Surrogate-model predictions

Compound; Functional; Remark; W_sep [J/m²]
R-3m LiPb(01-12) on C2/m HgCdO2(11-1); surrogate r2SCAN+rVV10; this method failed a lab check: work of separation; 1.24
CoB (001) deposited on Ti2AlN (0001); surrogate r2SCAN+rVV10; -; 6.4
Nb3Sn (100) deposited on Ba2ZrO4 (001); surrogate r2SCAN+rVV10; this method failed a lab check: work of separation; 1.4
P42/mnm CrO2(100) on I-42d MgGeAs2(001); surrogate r2SCAN+rVV10; this method failed a lab check: work of separation; 1.28
I-4 Ni3P(110) on Pm-3m TiRe(110); surrogate r2SCAN+rVV10; -; 4.32
BaNb4O6 (001) deposited on CaMg2As2 (10-11); surrogate r2SCAN+rVV10; this method failed a lab check: work of separation; 1.34
P6/mmm YCu5(10-10) on Fm-3m YN(100); surrogate r2SCAN+rVV10; this method failed a lab check: work of separation; 1.48
ZnSe (100) deposited on rhombohedral MoS2 (0001); surrogate r2SCAN+rVV10; -; 0.31
ScB2 (0001) deposited on MgPd (100); surrogate r2SCAN+rVV10; -; 3.86
Im-3m Mo(100) on Ia-3 La2O3(110); surrogate r2SCAN+rVV10; this method failed a lab check: work of separation; 1.64
NbGa3 (001) deposited on Ti3O (0001); surrogate r2SCAN+rVV10; -; 4.12
Zr3O (10-11) deposited on RbBr (100); surrogate r2SCAN+rVV10; this method failed a lab check: work of separation; 0.59
Y(0001) on SiC(10−10) (4H structure); surrogate r2SCAN+rVV10; this method failed its lab check; 3.68
P-3m1 Ba3MgNb2O9(11-20) on R-3m B(11-20); surrogate r2SCAN+rVV10; -; 1.92
Li (110) deposited on B (11-20); surrogate r2SCAN+rVV10; this method failed a lab check: work of separation; 3.32
Hf2S (0001) deposited on MnPS3 (001); surrogate r2SCAN+rVV10; this method failed a lab check: work of separation; 3.07